Machine-learning estimates, not calculations

ML-estimated r2SCAN+rVV10 run on Fd3̄m Si(110)/P4mm PbTiO₃(100) finished: interfacial work of separation = 1.39 J m⁻²
ML-estimated r2SCAN+rVV10 run on AgMg(110) deposited on Ga₂O₃(100) (β-gallia structure) (remark: this method failed a lab check: a work of adhesion's change between two substrates) finished: interfacial work of separation = 0.79 J m⁻²
ML-estimated r2SCAN+rVV10 run on I4/mcm V5Si3(110) on Fm-3m Na2Se(111) (remark: this method failed a lab check: work of separation) finished: interfacial work of separation = 0.82 J m⁻²
ML-estimated r2SCAN+rVV10 run on I4/mmm Mn₂Au(001)/R3̄m Ba₂PCl(101̄4) (remark: this method failed a lab check: work of separation) finished: interfacial work of separation = 1.22 J m⁻²
ML-estimated r2SCAN+rVV10 run on P6₃/mmc Co(0001)/P4/nmm ZrSiS(001) finished: interfacial work of separation = 1.76 J m⁻²
ML-estimated r2SCAN+rVV10 run on F-43m GaSb(110) on Pm-3m SrZrO3(100) finished: interfacial work of separation = 0.63 J m⁻²
ML-estimated r2SCAN+rVV10 run on P6₃/mmc Hf₃Al₃C₅(0001)/R3̄c AlF₃(0001) (remark: this method failed a lab check: work of separation) finished: interfacial work of separation = 1.87 J m⁻²
ML-estimated r2SCAN+rVV10 run on La(001) deposited on B-terminated AlB₂(0001) (aluminium diboride structure) (remark: this method has passed no lab check, and failed one on pairs that react) finished: interfacial work of separation = 3.55 J m⁻²
ML-estimated r2SCAN+rVV10 run on Na(110) deposited on TiSi(210) (FeB structure) (remark: this method has passed no lab check, and failed one on pairs that react) finished: interfacial work of separation = 1.11 J m⁻²
ML-estimated r2SCAN+rVV10 run on Fm3̄m Al(100)/P4/nmm SmSF(001) (remark: this method failed a lab check: work of separation) finished: interfacial work of separation = 1.01 J m⁻²
ML-estimated r2SCAN+rVV10 run on Pm3̄m TiRu(100)/Pm3̄m CsHgF₃(100) (remark: this method failed a lab check: work of separation) finished: interfacial work of separation = 4.9 J m⁻²
ML-estimated r2SCAN+rVV10 run on C2/m NbSb₂(101̄)/I4/mmm Hf₃Te₂(001) finished: interfacial work of separation = 0.4 J m⁻²
ML-estimated r2SCAN+rVV10 run on R3̄m Ti₈C₅(0001)/P6₃/mmc Tm(0001) finished: interfacial work of separation = 3.69 J m⁻²
ML-estimated r2SCAN+rVV10 run on I4/m Zr₅Te₄(100)/Pm3̄m MgAg(100) finished: interfacial work of separation = 0.92 J m⁻²
ML-estimated r2SCAN+rVV10 run on Pm-3n Cr3Si(110) on P2/c GdTaO4(010) (remark: this method failed a lab check: work of separation) finished: interfacial work of separation = 2.16 J m⁻²
ML-estimated r2SCAN+rVV10 run on Be(0001) deposited on ZrO₂(210) (polar orthorhombic hafnia structure) (remark: this method failed a lab check: a work of adhesion's change between two substrates) finished: interfacial work of separation = 1.19 J m⁻²
ML-estimated r2SCAN+rVV10 run on Pbam Ru₅Si₃(110)/Cc Cu₂GeSe₃(010) (remark: this method failed a lab check: work of separation) finished: interfacial work of separation = 2.52 J m⁻²
ML-estimated r2SCAN+rVV10 run on Fm3̄m Ir₂P(100)/P6₃/mmc BaAgP(101̄0) (remark: this method failed a lab check: work of separation) finished: interfacial work of separation = 2.58 J m⁻²
ML-estimated r2SCAN+rVV10 run on Fm3̄m Ir₂P(100)/Fm3̄m NdTe(100) finished: interfacial work of separation = 3.08 J m⁻²
ML-estimated r2SCAN+rVV10 run on I4̄2d SiO₂(110)/Pca2₁ ZrO₂(100) finished: interfacial work of separation = 3.07 J m⁻²
ML-estimated r2SCAN+rVV10 run on P6̄m2 WC(101̄0)/Pn3̄m Cu₂O(110) (remark: this method failed a lab check: work of separation) finished: interfacial work of separation = 1.7 J m⁻²
ML-estimated r2SCAN+rVV10 run on P6₃/mmc MnBi(101̄0)/P4̄m2 AlInAs₂(112) [zincblende (110)] (remark: this method failed a lab check: work of separation) finished: interfacial work of separation = 1.1 J m⁻²
ML-estimated r2SCAN+rVV10 run on Cmcm YSi(111)/I4/mmm ZrAl₃(001) finished: interfacial work of separation = 2.17 J m⁻²
ML-estimated r2SCAN+rVV10 run on Im3̄m W(100)/F4̄3m SiC(110) (remark: this method failed a lab check: work of separation) finished: interfacial work of separation = 4.5 J m⁻²
ML-estimated r2SCAN+rVV10 run on P6₃/mmc Ti₂GaN(0001)/I4/mmm Gd₂BiO₂(001) finished: interfacial work of separation = 3.28 J m⁻²
ML-estimated r2SCAN+rVV10 run on Im3̄m Cs(110)/Pnma LaGaO₃(100) (remark: this method failed a lab check: work of separation) finished: interfacial work of separation = 0.56 J m⁻²
ML-estimated r2SCAN+rVV10 run on Pm3̄m YB₆(110)/R3̄m Ba₃As₂O₈(011̄2) (remark: this method failed a lab check: work of separation) finished: interfacial work of separation = 1.59 J m⁻²
ML-estimated r2SCAN+rVV10 run on P63/mcm Ti5Si3(10-11) on I41/amd ScVO4(100) (remark: this method failed a lab check: work of separation) finished: interfacial work of separation = 2.53 J m⁻²
ML-estimated r2SCAN+rVV10 run on Cmcm Pd₃S(001)/I4/mcm Mo₂B(211) finished: interfacial work of separation = 3.29 J m⁻²
ML-estimated r2SCAN+rVV10 run on Im3̄m Na(100)/P3̄m1 BaMg₂Bi₂(0001) (remark: this method failed a lab check: work of separation) finished: interfacial work of separation = 0.57 J m⁻²
ML-estimated r2SCAN+rVV10 run on Fd-3m ScNi2(110) on Pnma Cr3C2(100) finished: interfacial work of separation = 4.32 J m⁻²
ML-estimated r2SCAN+rVV10 run on P-421m BaSe3(100) on Fm-3m LaP(100) finished: interfacial work of separation = 0.96 J m⁻²